Machine-learning estimates, not calculations

Q: What does ML-estimated r2SCAN+rVV10 give for Pm-3m LaMg(110) on P21/m Ta2Se3(10-1)?
A: The work of separation (WoS) is 1.53 J/m².

Task: estimate the ML-estimated r2SCAN+rVV10 result for a film of Ce(111) on Li<sub>2</sub>O(110) (remark: this method failed a lab check: a work of adhesion's change between two substrates).
Answer: interfacial cleavage energy 1.37 J/m²

Q: What does ML-estimated r2SCAN+rVV10 give for the tetragonal Ni<sub>2</sub>B(110)/cubic CsPbF<sub>3</sub>(100) interface (remark: this method failed a lab check: work of separation)?
A: The work of separation (WoS) is 1.08 J/m².

Q: What does ML-estimated r2SCAN+rVV10 give for the rock-salt ThGe(100)/tetragonal Hf<sub>5</sub>Te<sub>4</sub>(110) interface?
A: The work of separation (WoS) is 1.22 J/m².